# Machine-learning estimates for real and hypothetical materials (not calculations)

Se-site As in BiAl2Se4 in P4/nnc was studied in ML-DFT-HSE06 (remark: further charges may be stable), where its acceptor ionization energy (-/0) equals 0.84 eV.
Li on Cd's site in Cu2CdGeTe2Se2 in Fmm2 was studied in ML-DFT-HSE06 (remark: further charges may be stable), where its acceptor ionization energy (-/0) equals 0.04 eV.
the monoclinic Gd3BiO3(20-1)/cubic MgAl2O4(111) heterojunction, coincidence cell 2 was studied in ML-r²SCAN+rVV10 with HSE06 band edges (remark: 4f levels left out), where its valence-band edge of Gd3BiO3 above that of MgAl2O4 equals 4.94 eV.
A neutral H vacancy in Pb4(TiO3)Cl6·H2O in P21/m (H-rich) was studied in ML-r²SCAN+rVV10, where its E_form equals 2.79 eV.
Sn3AuO in Cmcm was studied in ML-DFT-r2SCAN, where its estimated energy gap equals 0.00 eV.
LiY2O2N in R3m was studied in ML-DFT-HSE06, where its estimated energy gap equals 3.68 eV.
amorphous Ba50Mo31Zr17Bi2 oxynitride with 39% N was studied in ML-r²SCAN+rVV10 (remark: a learned potential made the glass), where its formation energy equals -2.29 eV/atom.
Hf2GeO6 in P21/c was studied in ML-DFT-r2SCAN, where its effective mass of holes equals 3.7 mₑ.
Within ML-DFT-HSE06, Cl on O's site in CuInO2 in R-3m (remark: further charges may be stable) is found to have an acceptor ionization energy (-/0) of 1.85 eV.
A (100)-oriented surface of ZrFe4P12 in Im-3 was studied in ML-RPBE, where its ΔE_H (RPBE) equals -0.32 eV.
the interface of In0.8125Ga0.1875As0.75P0.25 with AlAs0.125P0.875, (110) orientation, at the in-plane lattice constant of GaAs was studied in ML-HSE06 + spin-orbit coupling (remark: this method failed a lab check), where its valence-band edge of In0.8125Ga0.1875As0.75P0.25 above that of AlAs0.125P0.875 equals 1.04 eV.
Within ML-DFT-r2SCAN, the La_Ir + Ir_La antisite pair in LaIrO3 in Pcca (charge: 0) is found to have an E_f (close antisite pair) of 3.76 eV.
Within ML-DFT-r2SCAN, Sr3SbN in Pm-3m is found to have an estimated energy gap of 0.62 eV.
Within ML-r²SCAN+rVV10, amorphous Si42In40Ge18 oxide (remark: a learned potential made the glass) is found to have a ρ of 4.39 g/cc.
aluminum-indium-selenium glass (30 at.% Al, 16 at.% In and 54 at.% Se) was studied in ML-r²SCAN with HSE06's shift (remark: a learned potential made the glass; this method failed a lab check), where its estimated Tauc gap equals 2.00 eV.
cubic CoGa(110) on tetragonal CaMoO4(001) was studied in ML-r²SCAN+rVV10 with HSE06 band edges (remark: this method failed a lab check), where its Schottky barrier height for electrons equals 0.65 eV.